# Output of a DFT surrogate for materials that may not exist

compound, space group, method, reflectance at 450 nm [%]
CaV2CSb, P4/mmm, ML-r2SCAN meta-GGA, 43.9
Nb3AsC4, Immm, ML-r2SCAN meta-GGA, 47.6
CaCu4SnBPt, F-43m, ML-r2SCAN meta-GGA, 48.2
Cu32OTe24, Cm, ML-r2SCAN meta-GGA, 33.5
CaPrGa4CuN3, Cmmm, ML-r2SCAN meta-GGA, 31.7
Mg4ZrAlPd6Au5, Pm-3m, ML-r2SCAN meta-GGA, 52.2
CaPtSnSi, P2_1/m, ML-r2SCAN meta-GGA, 46.6
Sc8PbP3Se4, R-3m, ML-r2SCAN meta-GGA, 32.1
Ca4GeSb3O12, Im-3m, ML-r2SCAN+U, 9.7
Zr3V6SnP5, P-6m2, ML-r2SCAN meta-GGA, 49.2
TaVAsP, P6_3mc, ML-r2SCAN meta-GGA, 47.1
Hf2AlSn, P21/m, ML-r2SCAN meta-GGA, 45.4
SrIrCo, Imma, ML-r2SCAN meta-GGA, 54.9
Mo2TaGaN, P4/mmm, ML-r2SCAN meta-GGA, 55.2
PdAu5Bi4, I4, ML-r2SCAN meta-GGA, 67.4
SrTh2ZnSb4, Fmm2, ML-r2SCAN+rVV10, 44.8